Machine-learning estimates for known or invented materials (not first-principles results).

Within ML-r2SCAN with HSE06's shift, amorphous 77ZrO2·23BaO (remark: a learned potential made the glass; this method failed a lab check) is found to have an estimated optical band gap (Tauc) of 5.2 eV.
Ca4TaCo6W3 (R3m) was studied in ML-DFT (r2SCAN), where its plasma energy ħω_p equals 2.2 eV.
the Re(0001)/LaAlO3(10−14) (rhombohedral perovskite type) interface was studied in ML-r2SCAN+rVV10 with HSE06 band edges, where its electron injection barrier equals 1.5 eV.
The (101) surface of Ba3HfZr3Zn8Ir4 (P1) was studied in ML-DFT (r2SCAN), where its surface formation energy equals 1.0 J/m².
La2GeRuO8 (C2, No. 5) was studied in ML-DFT (r2SCAN), where its E_form equals -2.4 eV atom⁻¹.
ZnSe/Ga0.0625In0.9375P, (001) orientation, at the in-plane lattice constant of InP was studied in ML-HSE06 + SOC (remark: this method failed a lab check), where its VBM of ZnSe relative to In0.9375Ga0.0625P equals -0.3 eV.
Within ML-DFT (r2SCAN), NaCuPS4 (P1) is found to have a mh of 3 m0.
Within an ML model of a learned potential, a-Ga15Si4Sb4S77 is found to have a mass density ρm of 2.6 g/cm3.